Machine-learning estimates, not calculations

At the estimated r2SCAN+rVV10 level, tetragonal SrNb4O6(001)/trigonal silver subfluoride (01-11) shows a work of separation of 1.91 J/m².
At the estimated r2SCAN+rVV10 level, rhombohedral KErTe2(11-20)/cubic silicon(111) shows a work of separation of 1.27 J/m².
According to estimated r2SCAN+rVV10, Pbam Ru5Si3(010) on P63mc GaN(10-10) (remark: this method failed a lab check: work of separation) has a work of separation of 2.49 J/m².
At the estimated r2SCAN+rVV10 level, titanium dioxide (101) (I41/amd)/cubic Sr3BiN(110) shows a work of separation of 1.09 J/m².
At the estimated r2SCAN+rVV10 level, cubic niobium(111)/trigonal zirconium ditelluride (0001) shows a work of separation of 1.88 J/m².
At the estimated r2SCAN+rVV10 level, tetragonal CoGa3(100)/cubic ceria(111) (remark: this method failed a lab check: work of separation) shows a work of separation of 1.28 J/m².
At the estimated r2SCAN+rVV10 level, orthorhombic hafnium disilicide (010)/tetragonal copper cadmium germanium selenide (001) (remark: this method failed a lab check: work of separation) shows a work of separation of 1.92 J/m².
At the estimated r2SCAN+rVV10 level, cubic diiridium phosphide (100)/orthorhombic barium iodide (100) (remark: this method failed a lab check: work of separation) shows a work of separation of 0.73 J/m².
According to estimated r2SCAN+rVV10, rhombohedral GST124(0001)/cubic aluminum antimonide (111)B has a work of separation of 0.48 J/m².
According to estimated r2SCAN+rVV10, cubic cobalt monosilicide (110)/cubic palladium diarsenide (110) has a work of separation of 2.3 J/m².
According to estimated r2SCAN+rVV10, cubic lutetium oxide (110)/rhombohedral Ba2BiSbO6(11-20) has a work of separation of 1.16 J/m².
At the estimated r2SCAN+rVV10 level, cubic VTc(111)/tetragonal titanium trialuminide (112) shows a work of separation of 4.16 J/m².
According to estimated r2SCAN+rVV10, P-31m PbSb2O6(11-20) on R-3c LaAlO3(10-11) has a work of separation of 2.05 J/m².
According to estimated r2SCAN+rVV10, orthorhombic Zr2Se(010)/hexagonal Sr3GaN3(0001) (remark: this method failed a lab check: work of separation) has a work of separation of 2.07 J/m².
According to estimated r2SCAN+rVV10, cubic silver(100)/hexagonal LaZn5(0001) has a work of separation of 2.29 J/m².
According to estimated r2SCAN+rVV10, tetragonal SrNb4O6(001)/cubic tantalum nitride (100) has a work of separation of 1.29 J/m².
At the estimated r2SCAN+rVV10 level, Cmcm TiSi2(010) on Pm-3m LaCd(100) shows a work of separation of 2.83 J/m².
At the estimated r2SCAN+rVV10 level, orthorhombic calcium stannate (001)/cubic zinc aluminate (110) shows a work of separation of 2.95 J/m².
At the estimated r2SCAN+rVV10 level, orthorhombic trinickel boride (011)/hexagonal Mo2GaC(0001) shows a work of separation of 5.1 J/m².
At the estimated r2SCAN+rVV10 level, orthorhombic TaNi3(001)/monoclinic Cu2SiSe3(010) (remark: this method failed a lab check: work of separation) shows a work of separation of 2.44 J/m².
According to estimated r2SCAN+rVV10, hexagonal tungsten carbide (11-20)/monoclinic molybdenum dioxide (10-1) has a work of separation of 4.65 J/m².
According to estimated r2SCAN+rVV10, cubic zinc selenide (111)A/rhombohedral NaTmS2(0001) has a work of separation of 0.59 J/m².
According to estimated r2SCAN+rVV10, cubic chromium(110)/trigonal titanium diselenide (0001) has a work of separation of 1.95 J/m².
At the estimated r2SCAN+rVV10 level, Cu(001) on Si-ended CoSi(111) (FeSi structure) (remark: this method has passed no lab check, and failed one on pairs that react) shows a work of separation of 3.31 J/m².